Machine-learning estimates, not calculations

P-6m2 TaN(10-10) on F-43m GaAs(100) / ML-estimated r2SCAN+rVV10 (remark: this method failed a lab check: work of separation) / W_sep 1 J/m2
cubic CoAl (110)/tetragonal Cr5B3 (101) interface / ML-estimated r2SCAN+rVV10 / W_sep 4.68 J/m2
tetragonal Mo2N (100)/bct In (101) interface / ML-estimated r2SCAN+rVV10 / W_sep 2.04 J/m2
3C-Ag (100)/tetragonal Mo5Si3 (110) interface / ML-estimated r2SCAN+rVV10 / W_sep 2.55 J/m2
rhombohedral KPrS2 (0001)/cubic Ge (111) interface / ML-estimated r2SCAN+rVV10 / W_sep 0.36 J/m2
Cmcm ScGe(001) on I4/mcm Ir3Si(110) / ML-estimated r2SCAN+rVV10 / W_sep 4.5 J/m2
P63/mmc Tc(10-10) on P-6m2 TaN(10-10) / ML-estimated r2SCAN+rVV10 / W_sep 3.06 J/m2
hexagonal La (0001)/hexagonal LiO (0001) interface / ML-estimated r2SCAN+rVV10 (remark: this method failed a lab check: work of separation) / W_sep 9.1 J/m2
cubic CoSi (110)/orthorhombic InI (010) interface / ML-estimated r2SCAN+rVV10 (remark: this method failed a lab check: work of separation) / W_sep 0.72 J/m2
Sn(100) on LaB6(111) (calcium hexaboride structure) / ML-estimated r2SCAN+rVV10 (remark: this method has passed no lab check, and failed one on pairs that react) / W_sep 0.93 J/m2
P6/mmm NbB2(11-20) on Pnma Cr3C(001) / ML-estimated r2SCAN+rVV10 / W_sep 5.88 J/m2
cubic VH2 (111)/tetragonal Bi2O2Te (101) interface / ML-estimated r2SCAN+rVV10 (remark: this method failed a lab check: work of separation) / W_sep 0.65 J/m2